amorphous MgO-GeO2 (molar ratio 51:49); ML-r2SCAN+rVV10 (remark: a learned potential made the glass); dens.: 4.0 g/cm³
RbNiH3 (P63/mmc), (11-20) surface, from the bulk band edges; ML-r2SCAN+U; IP: 3.9 eV